# Approximate values from a learned model for real and hypothetical materials (not simulated directly)

a-Al2O3 covered by crystalline HfMoC2, with 7 interfacial O atoms per nm²
functional: ML-DFT-r2SCAN
remark: a learned potential made the glass
work of adhesion W_ad for rigid separation: 2.08 J/m2

hexagonal ScPdIn intermetallic in P-62m
functional: ML-DFT (LDA)
estimated band gap: 0.00 eV